{"formula": "amorphous zinc hafnium oxide (Zn0.57Hf0.43O1.43)", "xc": "ML-r2SCAN+rVV10", "remark": "a learned potential made the glass", "Young's modulus of elasticity [GPa]": 114}
{"formula": "amorphous tantalum phosphorus tungsten bismuth oxide (Ta0.58P0.2W0.15Bi0.07O2.505)", "xc": "ML-r2SCAN+rVV10", "remark": "a learned potential made the glass", "mass density [g cm⁻³]": 6.17}
{"formula": "AmAuO3", "sg": "Pnma", "xc": "ML-HSE06", "formation energy per atom [eV atom⁻¹]": -1.62}
{"formula": "CsRb2Mn2AlCu4S12", "sg": "P-1", "case": "S vacancy, in the growth that favours it most", "xc": "ML-r2SCAN with HSE06 band edges", "remark": "further charges may be stable", "formation energy for EF in the middle of the band gap [eV]": 0.60}
{"formula": "TiS–Si(111) interface", "xc": "ML-r2SCAN with HSE06 band edges", "remark": "this method failed a lab check", "ΦBn [eV]": 0.32}
{"formula": "Cd2AlTaO6", "sg": "P21/c", "case": "neutral O vacancy, O-rich", "xc": "ML-r2SCAN", "defect formation energy [eV]": 5.16}
{"formula": "largely disordered LuTi on amorphous Al2O3", "xc": "ML-r2SCAN", "remark": "a learned potential made the glass; this method failed a lab check", "effective work function (EWF) [eV]": 3.29}
{"formula": "Mg2Hf7O16", "sg": "R-3", "xc": "ML-HSE06, on the structure from r2SCAN", "high-frequency dielectric constant (HSE06)": 4.04}
{"formula": "Ag6CdGa5", "sg": "R-3m", "xc": "ML-r2SCAN", "Drude plasma energy ħΩ_p [eV]": 7.62}
{"formula": "Sr3Sn3As4P2O24", "sg": "C2/c", "xc": "ML-r2SCAN", "average electron effective mass [m0]": 0.50}
{"formula": "GaTiSbO6", "sg": "P42nm", "xc": "ML-r2SCAN", "average electron effective mass [m0]": 1.18}
{"formula": "Ir", "sg": "Fm-3m", "case": "dilute-limit Ba incorporation", "xc": "ML-r2SCAN", "solution energy E_sol (elemental solute reference) [eV]": 5.51}